Surrogate-model predictions

estimated hybrid DFT (HSE06) run on HfO2 in Pca21, no. 29, vanadium in an interstitial position paired with a Hf vacancy (remark: shallow levels aren't counted) finished: charge-state transition level (3+/2+) under the CBM = 5.3 eV
estimated hybrid DFT (HSE06) run on alpha-quartz SiO2, O_i–Na_Si pair finished: E_b for neutral pair from neutral constituents (positive = bound) = 3.17 eV
estimated hybrid DFT (HSE06) run on 4H-SiC, complex formed by a Ge-on-Si substitution and a Mn-on-C substitution (remark: shallow levels aren't counted) finished: charge-state transition level (2+/+) referenced to the VBM = 0.57 eV
ML-estimated hybrid DFT (HSE06) run on zircon-type HfSiO4, Br_O–B_Hf pair finished: E_b for (B_Hf-Br_O)^{2+} formed from B_Hf^{+} + Br_O^{+} (positive = bound) = 2.09 eV
estimated hybrid DFT (HSE06) run on α-Al2O3, Sn_Al–F_O pair (remark: shallow levels aren't counted) finished: charge-state transition level (0/2−) referenced to the VBM = 7.22 eV